{"formula": "RhBr3", "sg": "P21/c", "case": "neutral Br vacancy, Br-rich", "xc": "ML-r²SCAN+rVV10", "formation enthalpy [eV]": 2.20}